Properties predicted by machine learning for real and hypothetical materials.

1. PdZnIn₂ intermetallic in Amm2, orthorhombic: ML-r2SCAN plasma frequency ωp 6.94 eV